At the ML-r²SCAN level, a (023)-oriented surface of Pd3Ag2Y3 (Cmcm, No. 63) shows an E_vac − EF of 3.48 eV.
According to ML-r²SCAN, AlTi4N5 (R-3m) has a shear modulus of elasticity of 197 GPa.
According to ML-r²SCAN, TaSiScOx glass (Ta:Si:Sc = 56:28:16) (remark: a learned potential made the glass) has an energy of formation of -3.03 eV per atom.
According to ML-r²SCAN+rVV10 with HSE06 band edges, the Tc(0001)/Ba2OTe(001) contact (remark: this method failed a lab check) has a barrier height ΦBn of 0.03 eV.
At the ML-HSE06 level, ZnY4Te3 (Cmmm, No. 65) shows a predicted band gap of 0.00 eV.
At the ML-r²SCAN level, a single silver impurity atom in Zr (P6_3/mmc, No. 194) shows a solution energy relative to the elemental solute of 0.29 eV.
According to ML-r²SCAN+rVV10 with HSE06 band edges, MgSe(100) deposited on CaGeN2(100) has a valence band offset (MgSe relative to CaGeN2) of 0.33 eV.
According to ML-r²SCAN, Pt6CoMo (C2/m, No. 12) has a ħω_p of 3.38 eV.
At the ML-r²SCAN level, Zr5Ge3 deposited on F-terminated diamond(100) shows an interfacial energy σ of -2.26 J/m2.
According to ML-HSE06, C9H10Br2O (P-1) has a high-frequency dielectric constant of 2.88.
At the ML-r²SCAN+rVV10 with HSE06 band edges level, NbN(100)/1L arsenene (remark: this method failed a lab check) shows a barrier height ΦBn of 0.34 eV.
According to ML-r²SCAN+rVV10, a film of CdSiAs2(101) on CuGaO2(01-12) (remark: this method failed a lab check) has a work of separation W_sep of 0.61 J/m2.
At the ML-HSE06 level, NiB2S4O16 (C2/c, No. 15) shows a high-frequency dielectric constant of 2.45.
According to ML-r²SCAN, CrGa2BiS6 (R3, No. 146) has an incompressibility of 71 GPa.
At the ML-r²SCAN+rVV10 level, a (110)-oriented surface of Sn2Pt2GeTe2 (F-43m, No. 216) shows a surface energy per unit area of 0.66 J/m2.
According to ML-r²SCAN+rVV10 with HSE06 band edges, SnSe2(0001) deposited on CdTe(110) has a valence band offset (SnSe2 relative to CdTe) of -0.80 eV.
According to ML-HSE06, Sb–Te glass (48 at.% Sb and 52 at.% Te) (remark: a learned potential made the glass) has a predicted band gap excluding tail states of 1.16 eV.
According to ML-r²SCAN, Si-Zr-Ti-O-N glass (cation ratio Si:Zr:Ti = 79:14:7, N/(N+O) = 0.59) (remark: a learned potential made the glass) has a static dielectric constant ε0 of 9.8.
At the ML-r²SCAN level, a single V ↔ Sc site swap in Ga4V2Sc (I4/mmm, No. 139) (charge: 0) shows a formation energy of a close antisite pair of 1.66 eV.
According to ML-r²SCAN, crystalline Ti3NbC4 on top of a-Al2O3 (remark: a learned potential made the glass) has an ideal work of separation with unrelaxed surfaces of 1.07 J/m2.
According to ML-r²SCAN, a (101)-oriented surface of TiOS (C2, No. 5) has a valence band maximum below the vacuum level of 6.68 eV.
According to ML-r²SCAN, Ti2TaB3Se3 (P-3m1, No. 164) has a ΔEf of -1.04 eV per atom.
At the ML-r²SCAN with hybrid band edges level, a-Mn0.8Hf0.2O2 on a GaN substrate (remark: a learned potential made the glass; this method failed a lab check) shows a conduction band offset (barrier for electrons) of 0.54 eV.
At the ML-r²SCAN level, Ge–As–Sb–Se glass (35 at.% Ge, 18 at.% As, 5 at.% Sb and 42 at.% Se) (remark: a learned potential made the glass) shows a static dielectric constant ε0 of 16.9.
At the ML-r²SCAN, quasi-harmonic to first order level, AgLaO2 (P6_3/mmc, No. 194) shows a direction-averaged linear expansion coefficient αL(300 K) computed with the r2SCAN functional of 2.9 ppm/K.
At the ML-r²SCAN+rVV10 level, Sn3Ga2Ca2Se9 (Pn-3, No. 201) shows an average electron effective mass of 0.81 m₀.
At the ML-GGA-PBEsol level, Zn5Y2Si (Cmcm, No. 63) shows a shear modulus of elasticity of 58 GPa.
According to ML-r²SCAN, a single niobium impurity atom in Hf (P6_3/mmc, No. 194) has a solution energy relative to the elemental solute of 0.64 eV.
According to ML-r²SCAN+rVV10 with HSE06 band edges, Hf(0001)/1L BiOCl (remark: this method failed a lab check) has a barrier height ΦBn of 0.33 eV.
At the ML-r²SCAN level, garnet-type Ga3Sc2Dy3O12 shows a Tr(κL)/3 of the isotopically pure material at room temperature (BTE, r2SCAN functional) of 5.3 W/mK.
According to ML-r²SCAN, a (111)-oriented surface of AlNi3 (Pm-3m, No. 221) has a surface energy per unit area of 2.10 J/m2.
At the ML-HSE06 + SOC level, the ZnSTe (Te content 37.5%)/GaAs interface, (001) orientation, at the in-plane lattice constant of InP (remark: this method failed a lab check) shows a valence band offset (ZnS0.625Te0.375 relative to GaAs) of -0.52 eV.